Surrogate-model predictions

hexagonal GaN, complex of Li on the Ga site and Y replacing a Ga atom by ML-predicted HSE06 -> binding energy for Li_Ga(+1) + Y_Ga(0) → Li_Ga–Y_Ga(+1) 0.41 eV